Rough figures, taken from calculations and perturbed at random

Formula & Space group & Case & Theory & Remark & Result \\
\hline
hexagonal La2O3 & P-3m1 & N on O's site next to Y on La's site & approximate HSE & - & binding energy (positive if they attract) (between neutral defects) 0.33 eV \\
gallium nitride (GaN) & - & potassium hopping between interstitial positions, +1 charge state & approximate r²SCAN & - & migration barrier (within the (0 0 1) plane) 0.39 eV \\
beta-gallium oxide & C2/m & Fe$_{\mathrm{Ga}}$–Li$_{\mathrm{Ga}}$ pair & approximate HSE & - & binding energy (positive if they attract) (Fe_Ga(0) + Li_Ga(0) → Fe_Ga–Li_Ga(0)) 0.64 eV \\
zinc telluride (ZnTe) & - & Cl$_{\mathrm{Te}}$–N$_{\mathrm{Te}}$ pair & approximate HSE & the host may rearrange around Cl_Te–N_Te(-2); the host may rearrange around Cl_Te(-1) & binding energy (positive if they attract) (Fermi level at the conduction band's bottom) -0.03 eV \\